Estimated by a model fitted to DFT

ScSe(100) (Fm-3m) on a CaCN2(01-12) (R-3m) substrate by surrogate r2SCAN+rVV10 (remark: this method failed a lab check: work of separation) -> ideal work of separation (W_sep) 0.77 J/m²
TaP(101) (I4_1md) on a TbHg(110) (Pm-3m) substrate by surrogate r2SCAN+rVV10 -> ideal work of separation (W_sep) 2.71 J/m²
MoSi2(110) (I4/mmm) on a Ga(100) (Cmce) substrate by surrogate r2SCAN+rVV10 -> ideal work of separation (W_sep) 2.24 J/m²
Pm-3m TmIn3(111) on P-3m1 SrMg2Sb2(0001) by surrogate r2SCAN+rVV10 (remark: this method failed a lab check: work of separation) -> ideal work of separation (W_sep) 0.94 J/m²
C2/m CuAl(001) on P63/mmc BN(0001) by surrogate r2SCAN+rVV10 (remark: this method failed a lab check: work of separation) -> ideal work of separation (W_sep) 0.49 J/m²
FeAl6(111) (Cmcm) on an Ag2GeS3(100) (Cmc2_1) substrate by surrogate r2SCAN+rVV10 (remark: this method failed a lab check: work of separation) -> ideal work of separation (W_sep) 1.17 J/m²
Pd2Ge(11-21) (P-62m) on a Hf2Te(001) (C2/m) substrate by surrogate r2SCAN+rVV10 -> ideal work of separation (W_sep) 1.84 J/m²
P4/nmm TmOI(001) on Fm-3m CsF(100) by surrogate r2SCAN+rVV10 -> ideal work of separation (W_sep) 0.2 J/m²
HgCdTe2(112) (P-4m2) [zincblende (110)] on a PbTiO3(110) (Pm-3m) substrate by surrogate r2SCAN+rVV10 -> ideal work of separation (W_sep) 0.39 J/m²
Ni3Sn4(001) (C2/m) on a Pt2Si(101) (I4/mmm) substrate by surrogate r2SCAN+rVV10 -> ideal work of separation (W_sep) 2.3 J/m²
LaCuO3(11-20) (R-3c) on a CaBr2(110) (Pnnm) substrate by surrogate r2SCAN+rVV10 (remark: this method failed a lab check: work of separation) -> ideal work of separation (W_sep) 0.74 J/m²
MnPt(101) (P4/mmm) on a MoS2(0001) (R3m) substrate by surrogate r2SCAN+rVV10 (remark: this method failed a lab check: work of separation) -> ideal work of separation (W_sep) 0.95 J/m²
Cr(110) on B-ended Ta2B(001) (CuAl2 structure) by surrogate r2SCAN+rVV10 (remark: this method has passed no lab check, and failed one on pairs that react) -> separation work 4.75 J/m²
Ni2In3(01-11) (P-3m1) on a LiGa(111) (Fd-3m) substrate by surrogate r2SCAN+rVV10 -> ideal work of separation (W_sep) 1.41 J/m²
Pd4S(110) (P-42_1c) on a W2B(101) (I4/mcm) substrate by surrogate r2SCAN+rVV10 -> ideal work of separation (W_sep) 4.86 J/m²
W(110) in contact with Ru-terminated RuSi(111) (caesium chloride type) by surrogate r2SCAN+rVV10 (remark: this method has passed no lab check, and failed one on pairs that react) -> separation work 4.63 J/m²
ZrTe2(0001) (P-3m1) on a HoRh(110) (Pm-3m) substrate by surrogate r2SCAN+rVV10 -> ideal work of separation (W_sep) 1.49 J/m²
C(110) (Fd-3m) on a CuBSe2(110) (I-42d) substrate by surrogate r2SCAN+rVV10 -> ideal work of separation (W_sep) 1.16 J/m²
TiAl3(001) (I4/mmm) on a MgGeAs2(001) (I-42d) substrate by surrogate r2SCAN+rVV10 (remark: this method failed a lab check: work of separation) -> ideal work of separation (W_sep) 2.28 J/m²
CaMgC2O6(10-11) (R-3) on a CaCN2(01-12) (R-3m) substrate by surrogate r2SCAN+rVV10 -> ideal work of separation (W_sep) 0.61 J/m²
Ni(001) in contact with ScPO4(100) (zircon type) by surrogate r2SCAN+rVV10 (remark: this method failed a lab check: a work of adhesion's change between two substrates) -> separation work 0.92 J/m²
WS2(0001) (P6_3/mmc) on a GaAs(111)B (F-43m) substrate by surrogate r2SCAN+rVV10 -> ideal work of separation (W_sep) 0.33 J/m²
CoAl(110) (Pm-3m) on a SrIn2P2(0001) (P6_3/mmc) substrate by surrogate r2SCAN+rVV10 (remark: this method failed a lab check: work of separation) -> ideal work of separation (W_sep) 2.26 J/m²
Pnma CaTiO3(010) on P4/nmm BiOBr(001) by surrogate r2SCAN+rVV10 -> ideal work of separation (W_sep) 0.46 J/m²
Pm-3m NiAl(110) on P63/mmc Ti2GaN(10-11) by surrogate r2SCAN+rVV10 -> ideal work of separation (W_sep) 2.52 J/m²
Cs2O(0001) (R-3m) on a Ba3Nb2O8(0001) (R-3m) substrate by surrogate r2SCAN+rVV10 -> ideal work of separation (W_sep) 0.35 J/m²
AlP(110) (F-43m) on a Li3N(10-10) (P6/mmm) substrate by surrogate r2SCAN+rVV10 -> ideal work of separation (W_sep) 1.57 J/m²
Ti3AlN(110) (Pm-3m) on an YSe(100) (Fm-3m) substrate by surrogate r2SCAN+rVV10 -> ideal work of separation (W_sep) 2.36 J/m²
P63/mmc La(0001) on Fm-3m BaS(100) by surrogate r2SCAN+rVV10 (remark: this method failed a lab check: work of separation) -> ideal work of separation (W_sep) 0.81 J/m²
ThNi2(10-11) (P6/mmm) on a Pd4S(001) (P-42_1c) substrate by surrogate r2SCAN+rVV10 -> ideal work of separation (W_sep) 3.83 J/m²
Pd(111) (Fm-3m) on a SrF2(110) (Fm-3m) substrate by surrogate r2SCAN+rVV10 (remark: this method failed a lab check: work of separation) -> ideal work of separation (W_sep) 0.56 J/m²
Li(110) in contact with BaWO4(101) (scheelite type) by surrogate r2SCAN+rVV10 (remark: this method failed a lab check: a work of adhesion's change between two substrates) -> separation work 0.72 J/m²